# Properties predicted by machine learning

formula & method & remark & modulus of elasticity [GPa] \\
\hline
amorphous Y54Zr35Fe11 oxide & ML-r2SCAN+rVV10 & a learned potential made the glass & 120 \\
non-crystalline Sn0.86Zr0.14O2 & ML-r2SCAN+rVV10 & a learned potential made the glass & 130 \\